Q: What does ML-r2SCAN+rVV10 give for Li$_{2}$SeCl$_{6}$ (P$\bar{3}$1m)?
A: The electron mass (along c) is 1.83 m_e.

Task: estimate the ML-DFT-r2SCAN result for YBe$_{3}$P$_{3}$ (Cmmm).
Answer: electron mass (along c) 0.55 m_e

Task: estimate the ML-r2SCAN+rVV10 result for CaCdZn2Se4 (P21).
Answer: electron mass (along c) 0.200 m_e

Q: What does ML-DFT-r2SCAN give for CsCuZnF$_{6}$ (P312)?
A: The electron mass (along c) is 33 m_e.

Task: estimate the ML-DFT-r2SCAN result for Pr$_{2}$Ge$_{3}$O$_{8}$Br$_{2}$ (Pbcn).
Answer: electron mass (along c) 0.41 m_e

Q: What does ML-r2SCAN+rVV10 give for KLiTiS$_{3}$ (C222$_{1}$)?
A: The electron mass (along c) is 0.64 m_e.

Task: estimate the ML-r2SCAN+rVV10 result for Cs$_{2}$KAlSb$_{2}$ (Ibam).
Answer: electron mass (along c) 0.39 m_e

Task: estimate the ML-r2SCAN+rVV10 result for MgAl$_{2}$SnSb$_{4}$ (I$\bar{4}$).
Answer: electron mass (along c) 0.31 m_e

Task: estimate the ML-DFT-r2SCAN result for NaLa$_{2}$GaO$_{5}$ (Cmc2$_{1}$).
Answer: electron mass (along c) 0.58 m_e

Task: estimate the ML-DFT-r2SCAN result for Cs$_{2}$Sr(N$_{3}$)$_{4}$ (Cmcm).
Answer: electron mass (along c) 2.40 m_e

Task: estimate the ML-DFT-r2SCAN result for KBaSbO$_{4}$ (P4/nmm).
Answer: electron mass (along c) 0.83 m_e

Task: estimate the ML-r2SCAN+rVV10 result for K$_{4}$ThZrSn$_{2}$Te$_{8}$ (P$\bar{3}$m1).
Answer: electron mass (along c) 2.67 m_e

Q: What does ML-DFT-r2SCAN give for Ba$_{4}$P$_{2}$O (I4/mmm)?
A: The electron mass (along c) is 0.79 m_e.

Task: estimate the ML-r2SCAN+rVV10 result for Rb$_{2}$KCl$_{3}$ (Immm).
Answer: electron mass (along c) 0.42 m_e

Q: What does ML-r2SCAN+rVV10 give for CaNb$_{2}$SiHgTe$_{12}$ (P2$_{1}$2$_{1}$2)?
A: The electron mass (along c) is 0.94 m_e.

Task: estimate the ML-r2SCAN+rVV10 result for NaBaYI6 (P-31c).
Answer: electron mass (along c) 3.6 m_e

Task: estimate the ML-r2SCAN+U result for RbTi$_{2}$F$_{7}$ (Cmmm).
Answer: electron mass (along c) 4.8 m_e

Task: estimate the ML-DFT-r2SCAN result for NiCuF$_{5}$ (C2/c).
Answer: electron mass (along c) 1.16 m_e

Task: estimate the ML-DFT-r2SCAN result for Na$_{2}$CdTiF$_{8}$ (Cmmm).
Answer: electron mass (along c) 10.9 m_e

Q: What does ML-DFT-r2SCAN give for BaGaSnCl (P3m1)?
A: The electron mass (along c) is 0.82 m_e.

Task: estimate the ML-r2SCAN+U result for FrRhMo$_{2}$O$_{8}$ (P$\bar{3}$m1).
Answer: electron mass (along c) 16.6 m_e

Task: estimate the ML-r2SCAN+rVV10 result for CsCd$_{2}$Br$_{5}$ (P2$_{1}$/m).
Answer: electron mass (along c) 0.40 m_e

Q: What does ML-DFT-r2SCAN give for Co$_{2}$Te$_{3}$O$_{7}$(TeO$_{3}$) (Pbcn)?
A: The electron mass (along c) is 0.88 m_e.

Q: What does ML-DFT-r2SCAN give for KSc$_{5}$S$_{8}$ (C2/m)?
A: The electron mass (along c) is 1.54 m_e.

Q: What does ML-DFT-r2SCAN give for K$_{2}$Hg(SeO$_{3}$)$_{2}$ (R$\bar{3}$m)?
A: The electron mass (along c) is 1.54 m_e.

Q: What does ML-r2SCAN+rVV10 give for RbNa2Ag3P2 (R-3m)?
A: The electron mass (along c) is 0.74 m_e.

Task: estimate the ML-DFT-r2SCAN result for BaHf$_{10}$TeO$_{19}$ (P6$_{3}$).
Answer: electron mass (along c) 4.9 m_e

Q: What does ML-DFT-r2SCAN give for Ba$_{2}$AcNbN$_{4}$ (Pmn2$_{1}$)?
A: The electron mass (along c) is 0.66 m_e.

Q: What does ML-r2SCAN+U give for Sr2PUO6 (Cmmm)?
A: The electron mass (along c) is 1.45 m_e.

Task: estimate the ML-DFT-r2SCAN result for Na3La(PO4)2 (C2/m).
Answer: electron mass (along c) 7.7 m_e

Task: estimate the ML-r2SCAN+rVV10 result for tetragonal RbK2TaPo4 (I-42m).
Answer: electron mass (along c) 0.80 m_e

Task: estimate the ML-r2SCAN+rVV10 result for LaTl$_{4}$In$_{3}$I$_{12}$ (Cm).
Answer: electron mass (along c) 1.20 m_e